Learned estimates of DFT results for materials that may not exist (not first-principles results)

We ran an ML model of the study of a defect (r2SCAN, against HSE06's band edges, with one trapped carrier's self-interaction removed) on Ni_i in SrRh2(P2O7)2 (space group P-1, No. 2) (remark: further charges may be stable) and found that its mid-gap defect formation energy in the most favourable chemical-potential limit is 2.69 eV.

When Li_Zn in La2TaVZn4N8 (space group Pmn21, No. 31) (in the growth that favours it most) is calculated with ML-r2SCAN with HSE06 band edges (remark: further charges may be stable), the formation energy for E_F in the middle of the band gap is 0.77 eV.

We ran ML-r2SCAN+rVV10 with HSE06 band edges on Co_Mg in MgZnGeS4 (space group I-4, No. 82) (in the growth that favours it most) (remark: further charges may be stable) and found that its formation energy for E_F in the middle of the band gap is 0.23 eV.

When V_As in ordered In0.875Ga0.125As (space group F-43m, No. 216) (in the growth that favours it most) is calculated with ML-r2SCAN+rVV10 with HSE06 band edges (remark: further charges may be stable), the formation energy for E_F in the middle of the band gap is 1.54 eV.